README: all listed values are machine-learned estimates of what the stated method would give and should not be cited as calculations or measurements. Some random noise has been added.

[ML-estimated r2SCAN] The segregation energy per dopant atom for S at an interstitial site at the Si(110) face beneath a layer of ScIr (remark: an idealized interface) is -3.5 eV.
At the ML-estimated r2SCAN level, the segregation energy per dopant atom for interstitial Na located at the SiGe(001)/Au boundary (remark: an idealized interface) is -2.7 eV.
For an interstitial Mn atom at the SrGe (relaxed from COD 2311053)/Si(110) interface (remark: an idealized interface), the best-site segregation energy (interface minus semiconductor interior) expected from ML-estimated r2SCAN is -1.47 eV.
At the ML-estimated r2SCAN level, the segregation energy (energy change on moving the dopant from inside the semiconductor to its most stable interface site) for B at a site normally held by Si at the interface that Si(111) forms with Ti3Pt5 (remark: an idealized interface) is -0.51 eV.
With exchange and correlation described by ML-estimated r2SCAN, the dopant segregation energy (positive if the dopant prefers the semiconductor interior to every interface site) for substitutional Sn at the Ge(110) face beneath a layer of Mo3Si (remark: an idealized interface) is -0.16 eV.
In the case of Cr on Si(001) with an interstitial N atom at the interface (remark: an idealized interface), the best-site segregation energy (interface minus semiconductor interior) from ML-estimated r2SCAN is -1.3 eV.
Checked the ML-estimated r2SCAN dopant segregation energy for the Co interstitial sitting between the Mg2La film and the Si(111) surface (remark: an idealized interface) and got about -2.3 eV.
For reference, the ML-estimated r2SCAN minimum segregation energy (interface minus semiconductor interior, at the most favourable site) for Mo (bcc) on Si(001) with the Ru_i defect at the interface (remark: an idealized interface) is about -2.08 eV.
The segregation energy (minimum dopant energy over interface sites minus its energy within the semiconductor) for Be at a site normally held by Si at the interface between Ni2Ge (Co2Si type) and Si(110) (remark: an idealized interface), according to ML-estimated r2SCAN, is -1.7 eV.
Based on ML-estimated r2SCAN, the segregation energy for the Na interstitial at the interface that Si(001) forms with BaSi6 (relaxed from COD 8103027) (remark: an idealized interface) is estimated at -1.8 eV.
The dopant segregation energy (best interface site relative to the semiconductor interior, negative if the interface is preferred) that ML-estimated r2SCAN assigns to substitutional Mg sitting between the Hf5Ge3 film and the Si(110) surface (remark: an idealized interface) is -2.9 eV.
ML-estimated r2SCAN segregation energy (best interface site versus semiconductor bulk, negative values favour pile-up) for one S atom in place of a host Si atom in the interfacial region of amorphous Ta0.8Zr0.2O2.4/SiGe3(001) (remark: an idealized interface; a learned potential made the glass): -1.23 eV.
Property: interface segregation energy; system: the FeCo2Si/Si(110) interface with interstitial Na (remark: an idealized interface); ML-estimated r2SCAN value: about -0.9 eV.
The minimum segregation energy (interface minus semiconductor interior, at the most favourable site) obtained with ML-estimated r2SCAN for Cr at an interstitial site at the plane of contact between ZrVSi and Si(001) (remark: an idealized interface) is -2.3 eV.
Evaluating the segregation energy (final minus initial energy as the dopant leaves the semiconductor interior for the best interface site) for an interface between Cr3Si (A15) and Si(001) containing an interstitial Nb atom (remark: an idealized interface) with ML-estimated r2SCAN gives -2.6 eV.
The segregation energy (best interface site versus semiconductor bulk, negative values favour pile-up) obtained with ML-estimated r2SCAN for C occupying one Si site placed at the Pd3P-on-SiGe(001) interface (remark: an idealized interface) is -0.4 eV.
